# A fitted model's guesses for materials that may not exist (not simulated directly)

Calculations on La vacancy diffusion in Co4V2Al27Y2La [P1, No. 1] (path: the easiest) with ML-r2SCAN on a learned potential's paths yield a migration barrier of 2.9 eV.
Calculations on Br vacancy diffusion in Nd3Ge2O8Br [C2/c, No. 15] (ion charge: -1, path: the easiest) with ML-HSE06 on a learned potential's paths yield a migration barrier of 1.1 eV.
Calculations on O vacancy diffusion in Ta14Ba4O23 [Cmmm, No. 65] (path: the easiest) with ML-r2SCAN on a learned potential's paths yield a migration barrier of 1.6 eV.
With ML-HSE06 on a learned potential's paths, we obtain for diffusion of interstitial Cs in CdNdCsTe3 [Cmcm, No. 63] (ion charge: 1, path: the easiest) a migration barrier of 0.4 eV.
With ML-r2SCAN on a learned potential's paths, we obtain for Mg vacancy diffusion in Ti7Mg2O16 [R-3, No. 148] (ion charge: 2, path: the easiest) a migration barrier of 1.2 eV.
With ML-HSE06 on a learned potential's paths, we obtain for La vacancy diffusion in La12OCl34 [P-1, No. 2] (ion charge: 2, path: the easiest) a migration barrier of 2.0 eV.
With ML-HSE06 on a learned potential's paths, we obtain for O migration by the vacancy mechanism in Bi2CdO4 [P2/c] (charge: 3, path: the easiest) a migration barrier of 0.6 eV.
With ML-r2SCAN on a learned potential's paths, we obtain for Mg vacancy diffusion in MgGeN2 (magnesium germanium nitride) [Pna21, No. 33] (ion charge: 2, path: the easiest) a migration barrier of 0.8 eV.
With ML-r2SCAN on a learned potential's paths, we obtain for diffusion of interstitial O in Ta2Ti2C3O [R-3m, No. 166] (path: the easiest) a migration barrier of 1.1 eV.
Calculations on O vacancy diffusion in AcCO [C2/m, No. 12] (ion charge: -2, path: the easiest) with ML-HSE06 on a learned potential's paths yield a migration barrier of 0.6 eV.
Calculations on diffusion of interstitial H in C20H18N4O4 [P-1, No. 2] (ion charge: 2, path: the easiest) with ML-HSE06 on a learned potential's paths yield a migration barrier of 0.6 eV.
With ML-r2SCAN on a learned potential's paths, we obtain for diffusion of interstitial Si in VSi2 (vanadium disilicide) [P6422, No. 181] (path: the easiest) a migration barrier of 0.6 eV.
Calculations on Bi vacancy diffusion in Bi2In3GdS9 [P4/ncc, No. 130] (ion charge: 3, path: the easiest) with ML-HSE06 on a learned potential's paths yield a migration barrier of 1.5 eV.
Calculations on Co vacancy diffusion in Co6Ge5 [C2/m, No. 12] (path: the easiest) with ML-r2SCAN on a learned potential's paths yield a migration barrier of 1.8 eV.
With ML-HSE06 on a learned potential's paths, we obtain for O vacancy diffusion in MnGeO3 (manganese metagermanate) [Pmma, No. 51] (ion charge: -2, path: the easiest) a migration barrier of 0.6 eV.
Calculations on In vacancy diffusion in InBa2AsO6 [Fm-3m, No. 225] (ion charge: 3, path: the easiest) with ML-HSE06 on a learned potential's paths yield a migration barrier of 2.6 eV.
Calculations on Hf migration by the vacancy mechanism in Hf3B2 [P4/mbm] (path: the easiest) with ML-r2SCAN on a learned potential's paths yield a migration barrier of 2.2 eV.
With ML-HSE06 on a learned potential's paths, we obtain for Rb vacancy diffusion in Rb2UO4 (rubidium uranate) [I4/mmm, No. 139] (ion charge: 3, path: the easiest) a migration barrier of 0.9 eV.
Calculations on diffusion of interstitial Te in YLaTe3 [Ima2, No. 46] (path: the easiest) with ML-HSE06 on a learned potential's paths yield a migration barrier of 0.4 eV.
Calculations on Si vacancy diffusion in Si (silicon) [P6/mmm, No. 191] (path: the easiest) with ML-r2SCAN on a learned potential's paths yield a migration barrier of 0.3 eV.
Calculations on diffusion of interstitial Ca in CaCd3S4 [P1, No. 1] (ion charge: 2, path: the easiest) with ML-HSE06 on a learned potential's paths yield a migration barrier of 0.7 eV.
Calculations on O migration by the vacancy mechanism in SrSnO3 [Imma] (charge: -2, path: the easiest) with ML-r2SCAN on a learned potential's paths yield a migration barrier of 0.7 eV.
With ML-r2SCAN+rVV10 on a learned potential's paths, we obtain for Sb vacancy diffusion in Fe7InSb8 [F-43m, No. 216] (ion charge: -3, path: the easiest) a migration barrier of 1.1 eV.
Calculations on diffusion of interstitial F in InF (indium monofluoride) [F-43m, No. 216] (path: the easiest) with ML-r2SCAN+rVV10 on a learned potential's paths yield a migration barrier of 0.3 eV.